Rough figures, taken from calculations and perturbed at random.

For the binding energy (positive if they attract) (Fermi level at the valence band's top) for an O vacancy complexed with a Mg dopant on an Al site in alpha-aluminium oxide (R-3c, no. 167), the approximate HSE06 value is 0.38 eV.
For an Y dopant on a Zr site complexed with a Mg dopant on a Zr site in monoclinic zirconium oxide (P21/c, no. 14) (remark: the host may rearrange around Mg_Zr(+1)), the binding energy (positive if they attract) (Mg_Zr(+1) + Y_Zr(-1) → Mg_Zr–Y_Zr(0)) expected from approximate HSE06 is 0.22 eV.
The approximate HSE06 prediction for the binding energy (positive if they attract) (Re_Mo(+1) + H_i(+1) → Re_Mo–H_i(+2)) of interstitial H complexed with a Re dopant on a Mo site in 2H-molybdenum(IV) sulfide (P63/mmc, no. 194) (remark: the donor level of Re_Mo is probably too deep) is about -0.7 eV.
The approximate r2SCAN data give the binding energy (positive if they attract) (In_Ge(-1) + F_i(+1) → In_Ge–F_i(0)) for interstitial F complexed with a substitutional In atom in diamond-cubic germanium (Fd-3m, no. 227) as about 1.0 eV.
Going by approximate HSE06, the binding energy (positive if they attract) (Ge_Ga(+1) + Hf_Ga(+1) → Ge_Ga–Hf_Ga(+2)) for a Hf dopant on a Ga site complexed with a Ge dopant on a Ga site in monoclinic gallia should be 0.01 eV.
The entry for interstitial H complexed with a C dopant on a N site in sinoite (disilicon dinitride oxide) (remark: C_N–H_i(-2) is lower with its parts further apart) records the approximate HSE06 binding energy (positive if they attract) (C_N(-1) + H_i(-1) → C_N–H_i(-2)) as -0.62 eV.
For reference, the approximate r2SCAN binding energy (positive if they attract) (Mn_Ga(+1) + Sn_Ga(+1) → Mn_Ga–Sn_Ga(+2)) for a Sn dopant on a Ga site complexed with a Mn dopant on a Ga site in wurtzite gallium(III) nitride is -0.2 eV.
If you need the binding energy (positive if they attract) (C_O(-2) + Li_i(+1) → C_O–Li_i(-1)) for C on O's site next to interstitial Li in monoclinic HfO2 (P21/c), approximate PBE0 gives 0.9 eV.
With the approximate HSE06 functional, the binding energy (positive if they attract) (Fermi level at the valence band's top) for interstitial N complexed with a Ti dopant on a Si site in 4H-silicon carbide (P63mc, no. 186) (remark: Ti_Si–N_i can rearrange into a lower defect; N_i can rearrange into a lower defect) works out to about 0.9 eV.
Next is a Ti dopant on a Mg site complexed with a F dopant on an O site in rock-salt magnesia, where approximate HSE06 puts the binding energy (positive if they attract) (F_O(+1) + Ti_Mg(+2) → F_O–Ti_Mg(+3)) at -1.28 eV.
What does approximate HSE06 give for the binding energy (positive if they attract) (Na_Mg(-1) + v_O(+1) → Na_Mg–v_O(0)) of an O vacancy complexed with a Na dopant on a Mg site in B1 magnesia? 0.50 eV.
The short answer is that the approximate HSE06 binding energy (positive if they attract) (Al_Ge(-1) + Si_Ge(0) → Al_Ge–Si_Ge(-1)) for a substitutional Si atom complexed with a substitutional Al atom in diamond-cubic germanium is about -0.47 eV.
